Estimates, from a fitted model

# ML-estimated fundamental gap [eV]; ML-estimated thermal conductivity [W/(m K)]
YLiCs2Br6, 5.88, 0.51
TaDyBa2O6, 4.41, 3.06
InSbSe3, 1.24, 0.69
Nd1.8Cr0.2TeO2, 1.73, 2.61
Bi1.6Pr0.4Te3, 0.20, 0.85
ZnIn2Se0.8S3.2, 2.53, 3.08
Hg3Rb2I6Cl2, 2.72, 0.263
SnAg2CdSe4, 1.05, 0.80
LiBi2I7, 1.66, 0.402
Rb2Mn2Se3O12, 2.92, 1.52
Sb3BrPb4O8, 2.74, 0.97
Cs2SnBr4.92Cl1.08 (Fm-3m, no. 225), 3.26, 0.54
SrAg2SnSe4, 1.23, 0.494
Sr3Co2SbAs3O11, 2.40, 1.36
Cs2AuBi0.05Sb0.95Cl6 (Fm-3m, no. 225), 2.41, 0.405
Pb3Sn4Cs7I9Br12, 1.62, 0.289
Tb0.95Y0.05P4HO12, 7.70, 2.19
BiVS2O8, 2.27, 1.66
AgIn3O5, 2.58, 7.2
SnGa4Mg4Se12, 2.30, 1.56
Rb4Si0.02Ge0.98P4S12, 2.77, 0.80
CuBr0.1Cl1.9, 2.21, 1.62
FeGd3S6 (P2_1/m, no. 11), 1.27, 1.43
AgNd0.5Ce0.5Te2, 0.91, 0.68
FeBi2Cl2O11, 2.90, 1.50
SrNaSiAsO6, 5.34, 2.22
Cs2SnBr1.17Cl4.83, 4.13, 0.65
Cs2Hf0.2Re1.8S5, 1.41, 0.82
Lu0.8Ho0.2VO4, 3.69, 6.4
Na0.85Ag0.15FeW2O8, 2.16, 2.44
Lu0.42Pr0.58VO4, 3.41, 5.7
V3Te0.8S3.2 (C2/m, no. 12), 0.36, 2.47